Learned estimates of DFT results for materials that may not exist.

[ML-r2SCAN meta-GGA] (111)-oriented HfCu6O8 surface (Fm-3m, No. 225): adsorption energy of CO by r2SCAN = -0.94 eV
[ML-r2SCAN+rVV10 with HSE06 band edges] monolayer WSe2 on MoSi2(110) (remark: this method failed a lab check): electron barrier = 0.58 eV